Estimates for ideal, clean interfaces

When rhombohedral gallium oxide (01-12) grown on hafnium oxide (010) [Pbca] is calculated with ML-estimated r²SCAN+rVV10, the work of separation (WoS) is 3 J m⁻². When D03 triiron silicide (111) grown on anti-ThCr2Si2-type Gd2BiO2 (101) is calculated with ML-estimated r²SCAN+rVV10, the work of separation (WoS) is 2.4 J m⁻². We ran ML-estimated r²SCAN+rVV10 on Ta(110) on SnO2(101) (rutile structure) (remark: this method failed a lab check: a work of adhesion's change between two substrates) and found that its interfacial cleavage energy is 5 J m⁻². When face-centered cubic nickel (111) grown on α-BaCu2Se2 (101) is calculated with ML-estimated r²SCAN+rVV10 (remark: this method failed a lab check: work of separation), the work of separation (WoS) is 2 J m⁻². When tetragonal dimolybdenum nitride (001) grown on cubic indium arsenide (110) is calculated with ML-estimated r²SCAN+rVV10 (remark: this method failed a lab check: work of separation), the work of separation (WoS) is 1.5 J m⁻². When Na(110) on TaN(11−20) (ε-TaN structure) is calculated with ML-estimated r²SCAN+rVV10 (remark: this method has passed no lab check, and failed one on pairs that react), the interfacial cleavage energy is 1.3 J m⁻². When orthorhombic Ir3Si4 (100) grown on cubic scandium arsenide (100) is calculated with ML-estimated r²SCAN+rVV10, the work of separation (WoS) is 1.9 J m⁻². When tetragonal silver indium selenide (101) grown on half-Heusler YNiSb (100) is calculated with ML-estimated r²SCAN+rVV10, the work of separation (WoS) is 1.4 J m⁻². When hexagonal manganese arsenide (10-10) grown on tetragonal strontium tungstate (001) is calculated with ML-estimated r²SCAN+rVV10 (remark: this method failed a lab check: work of separation), the work of separation (WoS) is 0.5 J m⁻². We ran ML-estimated r²SCAN+rVV10 on monoclinic gallium oxide (100) grown on monoclinic lead sesquioxide (10-1) and found that its work of separation (WoS) is 0.7 J m⁻². When Fd-3m LuRh2(110) on R-3 Mo3Te4(10-11) is calculated with ML-estimated r²SCAN+rVV10, the work of separation (WoS) is 2.1 J m⁻². We ran ML-estimated r²SCAN+rVV10 on tetragonal Nb5Se4 (100) grown on cubic PtAl (100) and found that its work of separation (WoS) is 0.9 J m⁻².